compound  theory  remark  valence band offset (first layer relative to the second layer) [eV]
AlAs0.5625Sb0.4375/In0.3125Al0.25Ga0.4375As0.3125Sb0.6875 on InP(001)  ML-HSE06 with spin–orbit coupling  this method failed a lab check  -0.71
junction between GaSb and In0.75Ga0.25As0.75Sb0.25 on a (110) GaSb substrate  ML-HSE06 with spin–orbit coupling  this method failed a lab check  0.37